Estimates, from a fitted model

# ML-estimated fundamental band gap [eV]; ML-estimated room-temperature thermal conductivity [W m⁻¹ K⁻¹]
VAgBaO4 | 2.8, 1.1
SrCdSSe | 2.6, 1.4
ordered Zn0.5Mg0.5S | 4.2, 6.8
Hf6Na2O13 (No. 12) | 5.5, 2.8
Eu2AsSbSe5 | 1.1, 0.69
Lu0.9Er0.1VO4 | 3.7, 6.8
K7B8Fe6ClO24 | 2.4, 3.7
AgScSn0.5Ge0.5S4 | 1.8, 0.9
MgI0.04O0.96 (P63mc) | 7.1, 16
Ba4ScSbO8 | 4.0, 1.5
Tl3SbS0.75O2.25 | 1.8, 0.66
ordered Rb0.6Na0.4SbS2 | 2.0, 0.9
MoTe1.4Se0.6 | 1.1, 12
Co2.78Ni0.22O4 | 1.4, 8
SrAs3 (Im-3) | 0.72, 1.2
CrO0.92F0.08 | 1.9, 6.4
H1.9Ag0.1TiTeO6 | 3.0, 2.4
K0.25Li0.75EuSiS4 | 1.9, 1.7
Ti(CO3)2 | 3.4, 5.6
Ba2NaGaTe4 | 1.6, 0.73
SmGeAgTe4 | 0.57, 0.59
Dy4Si3O12 | 6.9, 3.5
Zn0.6Cd0.4Se | 2.2, 3.1
Na2Al2Bi3Se3I11 | 1.7, 0.32
LiLaS2 | 3.1, 1.8
Lu0.3Dy0.7VO4 | 3.6, 6.5
Dy2ZnP2S6O | 2.7, 1.1
YAg0.8Cu0.2S2 | 2.4, 0.8
NaGeP | 1.3, 4.1
Cu3H2Se2O10 | 3.0, 2.4
In2Si3N6 | 3.3, 15
PSi2S2N3 | 4.4, 11